Machine-learning estimates, not calculations

Within ML-estimated r2SCAN+rVV10, Sn (110) (I4₁/amd) on a TiGe₂ (001) (Fddd) substrate is found to have a work of separation of 1.54 J/m².
P-6m2 ZrTe(10-10) on Pnma SrH2(001) was studied in ML-estimated r2SCAN+rVV10 (remark: this method failed a lab check: work of separation), where its work of separation equals 0.41 J/m².
HfPdSn (110) (F4̄3m) on a KLaO₂ (101̄4) (R3̄m) substrate was studied in ML-estimated r2SCAN+rVV10, where its work of separation equals 1.26 J/m².
BaCu₂Se₂ (101) (Pnma) on a CaMg₂Bi₂ (0001) (P3̄m1) substrate was studied in ML-estimated r2SCAN+rVV10, where its work of separation equals 0.74 J/m².
Within ML-estimated r2SCAN+rVV10, Ir(001) on Mo2B(101) (CuAl2 structure) (remark: this method has passed no lab check, and failed one on pairs that react) is found to have a work of separation of 6.04 J/m².
Ti₆Ge₅ (010) (Ibam) on a CuCl (110) (F4̄3m) substrate was studied in ML-estimated r2SCAN+rVV10 (remark: this method failed a lab check: work of separation), where its work of separation equals 1.75 J/m².
Within ML-estimated r2SCAN+rVV10, V₅Si₃ (101) (I4/mcm) on an ErMg (111) (Pm3̄m) substrate is found to have a work of separation of 3.19 J/m².
Within ML-estimated r2SCAN+rVV10, TaB₂ (101̄2) (P6/mmm) on a PbS (110) (Fm3̄m) substrate (remark: this method failed a lab check: work of separation) is found to have a work of separation of 2 J/m².
BN (0001) (P6₃/mmc) on an AlP (110) (F4̄3m) substrate was studied in ML-estimated r2SCAN+rVV10, where its work of separation equals 0.26 J/m².
Within ML-estimated r2SCAN+rVV10, BaPbO₃ (121) (Imma) on a MgRh₂O₄ (110) (Fd3̄m) substrate is found to have a work of separation of 2.54 J/m².
ScNbO₄ (111̄) (P2/c) on a K₂PtCl₆ (100) (Fm3̄m) substrate was studied in ML-estimated r2SCAN+rVV10, where its work of separation equals 0.4 J/m².
Within ML-estimated r2SCAN+rVV10, TbTe (100) (Fm3̄m) on a V₈N (110) (P4₂/mnm) substrate is found to have a work of separation of 2.17 J/m².
Pb(001) on Ga-ended Ti2GaC(0001) (211 MAX structure) was studied in ML-estimated r2SCAN+rVV10 (remark: this method has passed no lab check, and failed one on pairs that react), where its work of separation equals 1.24 J/m².
Within ML-estimated r2SCAN+rVV10, WSi₂ (101) (I4/mmm) on a Lu₂SiO₅ (201̄) (C2/c) substrate (remark: this method failed a lab check: work of separation) is found to have a work of separation of 1.39 J/m².
GaAs (110) (F4̄3m) on a BaZnO₂ (011̄2) (P3₁21) substrate was studied in ML-estimated r2SCAN+rVV10, where its work of separation equals 1.26 J/m².
MoO₂ (100) (P2₁/c) on a MoN (112̄0) (P6₃mc) substrate was studied in ML-estimated r2SCAN+rVV10, where its work of separation equals 3.02 J/m².